# Predictions of a model fitted to DFT for known or invented materials (not first-principles results)

La2PdCu4Ge3 (P-4m2) by ML-DFT (r2SCAN) -> ε″ (interband, 0.5 eV) 63
BaPtGe2 (R-3m) by ML-DFT (r2SCAN) -> ε″ (interband, 0.5 eV) 18
MgAg3Ga2 (Cmmm) by ML-DFT (r2SCAN) -> ε″ (interband, 0.5 eV) 77
Cu2Ga2Se5 (C2/m) by ML-r²SCAN+rVV10 -> ε″ (interband, 0.5 eV) 16
Ni5Ga2Sb (I4/mmm) by ML-DFT (r2SCAN) -> ε″ (interband, 0.5 eV) 58
Sc4Si2IrAg (R-3m) by ML-DFT (r2SCAN) -> ε″ (interband, 0.5 eV) 42
CeNd3Ni8B4 (P-6) by ML-DFT (r2SCAN) -> ε″ (interband, 0.5 eV) 74
FeNi2Ag4Pt (P21/m) by ML-DFT (r2SCAN) -> ε″ (interband, 0.5 eV) 75